| Crystal | Symmetry | Method | Result |
|---|---|---|---|
| Co3CuGa4 | P4/mmm | ML-r2SCAN, quasi-harmonic to first order | r²SCAN orientation-averaged coefficient of linear thermal expansion at room temperature 14.3 10⁻⁶/K |
| C10H12N8O4 | C2/c | ML-r2SCAN meta-GGA | average linear thermal expansion coefficient at room temperature 20.5 10⁻⁶/K |
| B16As8P7N | I-4 | ML-r2SCAN+rVV10, quasi-harmonic to first order | r²SCAN orientation-averaged coefficient of linear thermal expansion at room temperature 3.6 10⁻⁶/K |
| chalcopyrite MgGeSb2 | - | ML-r2SCAN, quasi-harmonic to first order | r²SCAN orientation-averaged coefficient of linear thermal expansion at room temperature 5.8 10⁻⁶/K |
| IrRu7 | P-6m2 | ML-r2SCAN meta-GGA | average linear thermal expansion coefficient at room temperature 6.1 10⁻⁶/K |
| MnSrAlTaO6 | F-43m | ML-r2SCAN, quasi-harmonic to first order | r²SCAN orientation-averaged coefficient of linear thermal expansion at room temperature 9.1 10⁻⁶/K |
| Ga4TiO8 | C2/m | ML-r2SCAN, quasi-harmonic to first order | r²SCAN orientation-averaged coefficient of linear thermal expansion at room temperature 5.7 10⁻⁶/K |
| Sm4Sc2Te3S3 | R-3m | ML-r2SCAN, quasi-harmonic to first order | r²SCAN orientation-averaged coefficient of linear thermal expansion at room temperature 12.4 10⁻⁶/K |
| Ba2Sr(PO4)2 | R-3m | ML-r2SCAN, quasi-harmonic to first order | r²SCAN orientation-averaged coefficient of linear thermal expansion at room temperature 15.8 10⁻⁶/K |
| La2LuAlNi5Ag | P-42m | ML-r2SCAN, quasi-harmonic to first order | r²SCAN orientation-averaged coefficient of linear thermal expansion at room temperature 12.5 10⁻⁶/K |
| BaBiO(BO3) | C2/m | ML-r2SCAN, quasi-harmonic to first order | r²SCAN orientation-averaged coefficient of linear thermal expansion at room temperature 14.4 10⁻⁶/K |
| Cu7Zn | Fm-3m | ML-r2SCAN meta-GGA | average linear thermal expansion coefficient at room temperature 15.7 10⁻⁶/K |
| LiPdGa2 | Fm-3m | ML-r2SCAN meta-GGA | average linear thermal expansion coefficient at room temperature 21.8 10⁻⁶/K |
| LaW2AsO9 | C2/c | ML-r2SCAN, quasi-harmonic to first order | r²SCAN orientation-averaged coefficient of linear thermal expansion at room temperature 7.6 10⁻⁶/K |
| Ba10Bi4O3 | I4/mmm | ML-r2SCAN+rVV10, quasi-harmonic to first order | r²SCAN orientation-averaged coefficient of linear thermal expansion at room temperature 17.2 10⁻⁶/K |
| Ti8CN4 | P-4m2 | ML-r2SCAN, quasi-harmonic to first order | r²SCAN orientation-averaged coefficient of linear thermal expansion at room temperature 5.7 10⁻⁶/K |